Compound	Space group	Method	r²SCAN bandgap including SOC [eV]
Ca₂TaSi₂P₃O₁₆	P4̄m2	ML-r2SCAN with spin–orbit coupling	3.98